These calculated values have been blurred a little, so none is exact

formula; space group; case; theory; complex binding energy, F_O(+1) + N_O(-1) → F_O–N_O(0) [eV]
o-HfO2; Pca21; complex of F substituting for O and substitutional N on the O site at nearest-neighbour separation; approximate HSE06; 0.42